Properties predicted by machine learning for materials that may not exist (not calculations):

Q: What does ML-DFT (r2SCAN) give for Ca2MnScTe6 (P-4, #81)?
A: The maximum spin moment within an atomic sphere is 4.09 Bohr magnetons.

Task: estimate the ML-r2SCAN+U result for SbCoO3 (Pnma, #62).
Answer: maximum spin moment within an atomic sphere 2.69 Bohr magnetons

Q: What does ML-DFT (r2SCAN) give for Sr9Mg12In12Sb2Ru (Cmcm, #63)?
A: The maximum spin moment within an atomic sphere is 0.89 Bohr magnetons.

Q: What does ML-DFT (r2SCAN) give for MnScLuS4 (Imma, #74)?
A: The maximum spin moment within an atomic sphere is 4.28 Bohr magnetons.

Task: estimate the ML-DFT (r2SCAN) result for Al6ZnCu2Rh4W3 (Pmma).
Answer: maximum spin moment within an atomic sphere 0.37 Bohr magnetons

Q: What does ML-DFT (r2SCAN) give for CaCo2AsN (Cmcm, #63)?
A: The maximum spin moment within an atomic sphere is 1.21 Bohr magnetons.

Q: What does ML-DFT (r2SCAN) give for NpInCuGe2 (R3c, #161)?
A: The maximum spin moment within an atomic sphere is 3.67 Bohr magnetons.

Q: What does ML-DFT (r2SCAN) give for SrMnPdSb2 (I-4m2, #119)?
A: The maximum spin moment within an atomic sphere is 4.12 Bohr magnetons.

Q: What does ML-DFT (r2SCAN) give for HfZr2FeRu2Al3 (Amm2, #38)?
A: The maximum spin moment within an atomic sphere is 2.08 Bohr magnetons.

Task: estimate the ML-r2SCAN+rVV10 result for Se22H12MnO8 (P-1, #2).
Answer: maximum spin moment within an atomic sphere 3.88 Bohr magnetons

Task: estimate the ML-DFT (r2SCAN) result for Fe5Ga8 (Cmmm).
Answer: maximum spin moment within an atomic sphere 2.57 Bohr magnetons

Q: What does ML-r2SCAN+U give for NiMg3O5 (P-6m2)?
A: The maximum spin moment within an atomic sphere is 1.18 Bohr magnetons.